Cl2CuF12 (P-1, triclinic) was studied in ML-r²SCAN+U+rVV10, where its hole density of states mass equals 13.3 m_e.

GaPSZn (R3m, rhombohedral) was studied in ML-DFT (r2SCAN), where its hole density of states mass equals 1.07 m_e.

praseodymium orthotantalate (C2/c, monoclinic) was studied in ML-DFT (r2SCAN), where its hole density of states mass equals 3.14 m_e.

Na2S3Sc2Se (P3m1, trigonal) was studied in ML-r²SCAN+rVV10, where its hole density of states mass equals 1.58 m_e.